Estimates, from a fitted model

Columns: ML-estimated fundamental band gap [electronvolts]; ML-estimated formation enthalpy [eV atom⁻¹]; ML-estimated melting point [K]
ZnV$_{2}$S$_{6}$ (zinc vanadium sulfide): 0.73 -0.84 1132
Ag$_{2}$Se$_{4}$SiZn: 2.4 -0.48 1113
P4/mmm Bi1.4Sb0.6YO4Cl: 2.2 -2.19 1365
NdPSe4: 2.0 -1.04 1188
YScS$_{3}$ (yttrium scandium sulfide): 2.2 -2.28 1700
Cl$_{2}$O$_{6}$Pd: 2.4 -0.19 401
P63/mmc PrHSe2: 2.2 -1.42 1094
Co$_{0.06}$P$_{6}$Fe$_{6.94}$O$_{24}$: 1.4 -2.17 1367
AgCaS$_{5}$SmTi: 1.3 -1.68 1463
Rb$_{2}$S$_{8}$Sn$_{2}$Zn$_{3}$: 2.8 -0.97 1092
Eu3Bi3.96Sb0.04O9: 1.7 -2.18 1413
Hg3S2I1.9Br0.1: 2.2 -0.33 736
CuSbO2N: 2.3 -0.64 804
Te$_{1.94}$P$_{2}$W$_{0.06}$O$_{9}$: 3.4 -1.83 992
O$_{8}$PrRbS$_{2}$: 7.2 -2.37 1155
HoFe0.16Cr0.84O3: 2.5 -3.15 2380